Estimates from a network trained on simulations for real and hypothetical materials (not calculations).

When Ba2CAgGa4 (space group P4mm, no. 99) is calculated with ML-r²SCAN, the imaginary part of the dielectric constant due to interband transitions at 1 eV is 27.